Q: What does ML-r2SCAN+rVV10 with HSE06 band edges give for SrO$_{2}$(001) (I4/mmm) covered by CaMg$_{2}$Bi$_{2}$(0001) (P-3m1)?
A: The E$_{v}$(CaMg$_{2}$Bi$_{2}$) - E$_{v}$(SrO$_{2}$) is 3.4 eV.

Q: What does ML-r2SCAN+rVV10 give for a HfSi$_{2}$(010) (Cmcm)/Cs$_{2}$PtC$_{2}$(10-10) (P-3m1) junction (remark: this method failed a lab check)?
A: The work of separation (WoS) is 0.5 J/m^2.

Q: What does ML-HSE06 with spin-orbit coupling where it matters, averaged at 300 K give for Cs$_{3}$Li$_{11}$SiP$_{6}$ (No. 12)?
A: The average hole effective mass (HSE06) is 0.9 m_0.

Task: estimate the ML-HSE result for Va$_\text{S}$ in PdW$_{18}$S$_{35}$ (palladium tungsten sulfide) (No. 156) (remark: further charges may be stable).
Answer: transition level ε(0/+) measured from the VBM 0.3 eV

Task: estimate the ML-r²SCAN result for the Ca-Au-In compound Ca$_{2}$Au$_{2}$In (No. 71).
Answer: formation enthalpy -0.8 eV per atom

Task: estimate the ML-r2SCAN+rVV10 result for Ba7H14FNO (P-1).
Answer: effective mass of a hole (m*$_{h}$) 3.1 m_0

Q: What does ML-r2SCAN with HSE06 band edges give for YGe/AlGaN$_{2}$(0001) (remark: this method failed a lab check)?
A: The Schottky barrier height for electrons is 1.3 eV.

Task: estimate the ML model of the study of a defect (r2SCAN, against HSE06's band edges) result for H$_\text{i}$ in CdBeTe$_{2}$ (cadmium beryllium telluride) (No. 122) (remark: further charges may be stable).
Answer: formation energy of the defect with the Fermi level at mid-gap, under growth conditions that favour it 1.8 eV

Task: estimate the ML-r²SCAN result for Sr8Zr3Te4O26 (Pbam).
Answer: effective mass of a hole (m*$_{h}$) 4 m_0

Task: estimate the ML-r²SCAN result for BaAu4Al (Amm2).
Answer: incompressibility 79 GPa

Q: What does ML-r²SCAN give for the (001) surface plane of Fe-Pd-Cu compound FePd$_{3}$Cu$_{2}$ (No. 123)?
A: The workfunction is 4.6 eV.

Q: What does ML-r2SCAN+U give for Zn2Mo3O8 (P63mc)?
A: The α$_{V}$/3 at 300 K is 6 ppm/K.

Q: What does ML-r²SCAN give for the La-Zr-Ni compound LaZrNi$_{4}$ (No. 47)?
A: The formation enthalpy is -0.3 eV per atom.

Task: estimate the ML-HSE06+SOC result for ZnO/AlGaN (Al content 12.5%) grown on In$_{0.375}$Ga$_{0.625}$N(0001) (remark: this method failed a lab check).
Answer: E$_{v}$(ZnO) - E$_{v}$(Al$_{0.125}$Ga$_{0.875}$N) 0.0 eV

Q: What does ML-r2SCAN+rVV10 give for a ScAl$_{3}$(110) (Pm-3m)/MoS$_{2}$(0001) (P6$_{3}$/mmc) junction (remark: this method failed a lab check)?
A: The work of separation (WoS) is 0.9 J/m^2.

Q: What does ML-r2SCAN+rVV10 give for Fr2ThI6 (francium thorium iodide) (No. 225)?
A: The effective mass of a hole (m*$_{h}$) is 1.3 m_0.